Calculated results with some random noise added

α-quartz SiO2 [P3221], Al on Si's site / approximate HSE06 / transition level below conduction band (0/-1) 6.6 eV
GeO2 [P42/mnm], N migration by the vacancy mechanism, rutile, on O's site, paired with a vacancy of O, charge +1 / approximate r2SCAN / migration barrier (in all three dimensions) 2.88 eV
diamond cubic Si, antimony-gold pair (Sb_Si–Au_Si) / approximate HSE06 (remark: at or just beyond a band edge in HSE06) / transition level above valence band (-1/-2) 1.07 eV
corundum (Al2O3), oxygen divacancy (V_O–V_O) / approximate HSE06 / transition level below conduction band (+4/+2) 5.1 eV
baddeleyite-type HfO2, nitrogen-lanthanum pair (N_O–La_Hf) / approximate HSE06 (remark: the host may rearrange around La_Hf–N_O(+3)) / binding energy (positive if they attract) (La_Hf(-1) + N_O(+4) → La_Hf–N_O(+3)) 1.58 eV
3C-SiC [F-43m], B on C's site next to interstitial H / approximate HSE06 / binding energy (positive if they attract) (B_C(-1) + H_i(+1) → B_C–H_i(0)) 1.87 eV
Ta [Im-3m], Mn migration by the vacancy mechanism, bcc, on Ta's site, paired with a vacancy of Ta / approximate r2SCAN / migration barrier (in all three dimensions) 1.23 eV
beta-Si3N4 [P6_3/m, hexagonal], magnesium-carbon pair (Mg_Si–C_N) / approximate HSE06 (remark: C_N–Mg_Si can rearrange into a lower defect) / binding energy (positive if they attract) (C_N(+1) + Mg_Si(-1) → C_N–Mg_Si(0)) 1.08 eV
zinc-blende GaP [F-43m, cubic], vacancy-magnesium pair (V_P–Mg_Ga) / approximate HSE06 / transition level below conduction band (-1/-2) 0.17 eV
wurtzite AlN [P6_3mc, hexagonal], nitrogen-oxygen pair (N_i–O_N) / approximate HSE06 (remark: the host may rearrange around O_N–N_i(+1)) / transition level below conduction band (+1/0) 3.96 eV
bixbyite Sc2O3, scandium–oxygen divacancy (V_Sc–V_O) / approximate HSE06 (remark: the host may rearrange around v_O–v_Sc(+2); the host may rearrange around v_Sc(+2); a lower state of v_Sc(+2) may be missing) / binding energy (positive if they attract) (Fermi level at the host's own trapped hole's level) -0.25 eV
monoclinic ZrO2 [P21/c], C on O's site next to Ca on Zr's site / approximate HSE06 (remark: the host may rearrange around C_O–Ca_Zr(+2); the host may rearrange around C_O–Ca_Zr(+1)) / transition level above valence band (+2/+1) 3 eV
hafnon (HfSiO4), nitrogen-fluorine pair (N_O–F_O) / approximate HSE06 (remark: F_O–N_O(+5) may not be converged; the host may rearrange around F_O–N_O(+5)) / binding energy (positive if they attract) (F_O(+1) + N_O(+4) → F_O–N_O(+5)) -1.54 eV